ML-r²SCAN gives Ba3GeSe5 (space group I-42m, #121) a shear modulus of 18.6 GPa.
ML-r²SCAN predicts that melt-quenched amorphous TaSiOxNy (Ta:Si = 53:47, O:N = 60:40) (remark: a learned potential made the glass) has a predicted gap with tail states of 2.34 eV.
ML-r²SCAN predicts that NaMgIrF6 (sodium magnesium iridium fluoride) (space group P-31c, #163) has a shear modulus of 23.5 GPa.
ML-r²SCAN+rVV10 predicts that Zn4H16I4N2O2Pb (space group P2_1/c, #14) has a hole mass of 1.10 m_e.
ML-r²SCAN gives a dilute Hf solute in Au (space group Fm-3m) a heat of solution from its element of -1.80 eV.
ML-r²SCAN+rVV10 predicts that C10H5BrS3 (space group Pcca, #54) has a hole mass of 4.4 m_e.
ML-G0W0 with spin-orbit coupling predicts that Cs3Au3As2 (space group R-3m) has a predicted band gap of 2.09 eV.
ML-r²SCAN+rVV10 predicts that ordered GaAs0.75P0.25 (space group Pmm2, #25) has a hole mass of 0.35 m_e.